Machine-learning estimates, not calculations

BiO2(100) deposited on SnO(001) | surrogate r²SCAN+rVV10 | work of separation W_sep 0.29 J m⁻²
Im-3m Ta(100) on R3c LiNbO3(11-20) | surrogate r²SCAN+rVV10 (remark: this method failed a lab check: work of separation) | work of separation W_sep 2.63 J m⁻²
P63/mmc Be(10-11) on F-43m SiC(110) | surrogate r²SCAN+rVV10 (remark: this method failed a lab check: work of separation) | work of separation W_sep 3.01 J m⁻²
K3As(0001) deposited on MgTe2(100) | surrogate r²SCAN+rVV10 | work of separation W_sep 0.65 J m⁻²
Be(10-11) deposited on rhombohedral InSe(0001) | surrogate r²SCAN+rVV10 (remark: this method failed a lab check: work of separation) | work of separation W_sep 0.27 J m⁻²
TaC(100) deposited on LuPd(100) | surrogate r²SCAN+rVV10 | work of separation W_sep 2.78 J m⁻²
P4/mmm NbIr(101) on P-3m1 SrMg2Bi2(0001) | surrogate r²SCAN+rVV10 (remark: this method failed a lab check: work of separation) | work of separation W_sep 1.78 J m⁻²
LaInO3(110) deposited on CaNb2O6(100) | surrogate r²SCAN+rVV10 | work of separation W_sep 1.54 J m⁻²